Machine-learning estimates for real and hypothetical materials (not simulated directly).

Compound, Space group, Case, Method, Remark, Result
Ta3V4FeS17, Cmm2, (110) face, ML-r²SCAN, -, surface energy σ 0.19 J m-2
AmVO4, Fddd, "neutral Am vacancy (Vac_Am), americium-rich environment", ML-r²SCAN, -, ΔEf 9.30 eV
Dy2Fe12As7, P-6, -, ML-r²SCAN, 4f levels left out, predicted VBM–CBM gap 0.00 eV
Cu2U3NbS8, Pmna, -, ML-HSE06, -, predicted VBM–CBM gap 0.38 eV
crystalline MoTaN2 deposited on a-Al2O3, -, -, ML-r²SCAN, a learned potential made the glass, unrelaxed work of adhesion 1.25 J m-2
cesium cadmium chloride, Pnma, -, ML-PBEsol, -, predicted VBM–CBM gap 3.43 eV
Cs3IO5, Cmcm, Ba replacing Cs (Ba_Cs), ML-r2SCAN with HSE06 band edges, further charges may be stable, (+/0) charge transition level above the VBM 2.88 eV
amorphous Sn43Zn30Zr14Pb13 oxide, -, -, ML-r2SCAN+rVV10, a learned potential made the glass, density (d) 6.45 g/cm³
Tl6In2Si2CO14, P-4, -, ML-r2SCAN and r2SCAN+rVV10, -, electronic part of the relative permittivity (εel) 4.68
SrTi0.5Hf0.5O3–LaScO3 heterointerface on a (001) SrTiO3 substrate, -, -, an ML model of a dielectric-dependent hybrid with spin–orbit coupling, this method failed a lab check, VBO (SrHf0.5Ti0.5O3 − LaScO3) -0.24 eV
crystalline Nb3MoC4 deposited on a-Al2O3, -, -, ML-r²SCAN, a learned potential made the glass, unrelaxed work of adhesion 1.07 J m-2
BaNi2V2O8, I41cd, -, ML-r2SCAN+U, -, predicted VBM–CBM gap 3.26 eV
C10H10Cl2O3, P21, -, ML-r2SCAN and r2SCAN+rVV10, -, static dielectric constant κ 3.76
Si0.99Ca0.01O0.954N0.691 glass, -, -, ML-r²SCAN, a learned potential made the glass, static dielectric constant 5.82
Au24Al7InN32, P1, -, ML-r2SCANh, -, predicted VBM–CBM gap 1.31 eV
NiGa7O16, Pc, (012) face, an ML model of the study of adsorption in HSE06 (starting from r2SCAN's structures), -, DFT-HSE06 adsorption energy of atomic hydrogen -2.85 eV